Approximate values from a learned model for real and hypothetical materials (not calculations).

With ML-RPBE, we obtain for the (110) surface of RhSi2Ni2 (space group P4/mmm, No. 123) an oxygen adsorption energy calculated with the RPBE functional of -0.15 eV.

With ML-r²SCAN, we obtain for melt-quenched amorphous Cu0.53Zr0.47 (remark: a learned potential made the glass) a mass density of 7.49 g cm⁻³.

Calculations on glassy Ag–S (40 at.% Ag and 60 at.% S) with ML-r²SCAN (remark: a learned potential made the glass) yield a DC dielectric constant of 16.9.

With ML-r²SCAN+rVV10 with HSE06 band edges, we obtain for the palladium (001)/indium tantalate (010) interface a φ_Bn of 2.33 eV.